Q: What does ML-r²SCAN+rVV10 give for Cs3K2TlBr6 (space group C2/m)?
A: The electron effective mass is 0.8 m₀.

Q: What does ML-r²SCAN+rVV10 give for triclinic TiSi₂H₂₄C₁₂I₂Cl₆ (space group P1̄, no. 2)?
A: The electron effective mass is 27 m₀.

Task: estimate the ML-r²SCAN result for cubic AuLaO₆Sr₂ (space group Fm3̄m, no. 225).
Answer: electron effective mass 1.0 m₀

Q: What does ML-r²SCAN+rVV10 give for monoclinic F₁₃GaMg₂Tl₂ (space group C2/c, no. 15)?
A: The electron effective mass is 0.7 m₀.

Task: estimate the ML-r²SCAN+rVV10 result for monoclinic C₆H₄BrN₃ (space group P2₁/c, no. 14).
Answer: electron effective mass 5 m₀

Task: estimate the ML-HSE06 with spin-orbit coupling where it matters, over all directions result for Sn3Mg2O8 (space group P63mc).
Answer: electron effective mass 0.3 m₀

Task: estimate the ML-r²SCAN result for orthorhombic Be₂CrGeO₈P (space group Cmmm, no. 65).
Answer: electron effective mass 3 m₀

Q: What does ML-r²SCAN give for Zn2TeMoPd2O11 (space group P-1)?
A: The electron effective mass is 2.5 m₀.

Q: What does ML-HSE06 with spin-orbit coupling where it matters, over all directions give for monoclinic H₆I₂N₂Sr (space group C2/m, no. 12)?
A: The electron effective mass is 0.4 m₀.

Task: estimate the ML-r²SCAN result for monoclinic H₈Li₂Mg₃ (space group C2/m, no. 12).
Answer: electron effective mass 0.5 m₀

Task: estimate the ML-r²SCAN result for orthorhombic CaO₅Ti₂ (space group Cmcm, no. 63).
Answer: electron effective mass 1.9 m₀

Task: estimate the ML-r²SCAN+rVV10 result for K3Na3SnI8 (space group R-3m).
Answer: electron effective mass 0.7 m₀

Task: estimate the ML-r²SCAN result for Al8Zn2SnAs8Pt (space group I-4).
Answer: electron effective mass 0.3 m₀

Task: estimate the ML-r²SCAN result for monoclinic BaO₁₀Sr₃Te₂ (space group C2/c, no. 15).
Answer: electron effective mass 0.5 m₀

Task: estimate the ML-r²SCAN+rVV10 result for monoclinic Al₄O₇Sr (space group C2/c, no. 15).
Answer: electron effective mass 0.4 m₀

Q: What does ML-r²SCAN+rVV10 give for triclinic Ag₃Cs₃NbS₄Se₄Ta (space group P1̄, no. 2)?
A: The electron effective mass is 4 m₀.

Q: What does ML-r²SCAN give for RbGdO4 (space group P21/c)?
A: The electron effective mass is 1.7 m₀.

Q: What does ML-r²SCAN+U give for La2Ho3V7O18 (space group I4/mmm)?
A: The electron effective mass is 4 m₀.

Q: What does ML-r²SCAN+rVV10 give for monoclinic Ba₅Bi₂Pb₂S₁₀ (space group P2₁/c, no. 14)?
A: The electron effective mass is 0.4 m₀.

Task: estimate the ML-r²SCAN+rVV10 result for C5H6AgN3O2 (space group Fdd2).
Answer: electron effective mass 4 m₀

Q: What does ML-r²SCAN+U+rVV10 give for monoclinic CrF₃Tl (space group C2/m, no. 12)?
A: The electron effective mass is 0.7 m₀.

Task: estimate the ML-r²SCAN result for monoclinic O₄Y₂Zn (space group C2, no. 5).
Answer: electron effective mass 0.5 m₀

Task: estimate the ML-r²SCAN+U result for monoclinic Fe₂Mn₄MoO₁₂W (space group P2/c, no. 13).
Answer: electron effective mass 4 m₀

Q: What does ML-r²SCAN+rVV10 give for triclinic HfSe₄TlTm (space group P1̄, no. 2)?
A: The electron effective mass is 0.7 m₀.

Q: What does ML-r²SCAN+rVV10 give for monoclinic Al₂Ar₃Ba₃Se₁₂ (space group P2₁, no. 4)?
A: The electron effective mass is 1.3 m₀.

Q: What does ML-r²SCAN give for orthorhombic AlBa₂N₃Ni (space group Cmcm, no. 63)?
A: The electron effective mass is 1.4 m₀.

Task: estimate the ML-HSE06 with spin–orbit coupling result for In2AlAsSe4 (space group I-4).
Answer: electron effective mass 0.4 m₀

Task: estimate the ML-r²SCAN result for tetragonal CaO₃Sn₂ (space group I4/mmm, no. 139).
Answer: electron effective mass 0.4 m₀

Task: estimate the ML-r²SCAN+rVV10 result for K4In2S5 (space group P-1).
Answer: electron effective mass 0.4 m₀

Task: estimate the ML-r²SCAN+U result for monoclinic Cs₂Ni₂O₁₂W₃ (space group C2/m, no. 12).
Answer: electron effective mass 10 m₀

Task: estimate the ML-r²SCAN result for triclinic Ca₃Na₂O₁₃TeTi₃ (space group P1, no. 1).
Answer: electron effective mass 1.2 m₀

Q: What does ML-r²SCAN+rVV10 give for monoclinic Br₃CuInNa (space group P2₁/m, no. 11)?
A: The electron effective mass is 0.5 m₀.